Estimates from a network trained on simulations (not first-principles results):

We ran ML-r²SCAN on a neutral Cu vacancy in Cu2ZnIn [P4/mmm] (Cu-rich) and found that its E_f is -0.07 eV. We ran ML-r²SCAN and HSE06 on NpSF [P4/nmm] and found that its low-frequency dielectric constant is 17.5.